| Compound | Space group | Theory | Bulk modulus −V(∂P/∂V) [GPa] |
|---|---|---|---|
| Sc2Ni4ZnGa3 | No. 115 | ML-r2SCAN | 129 |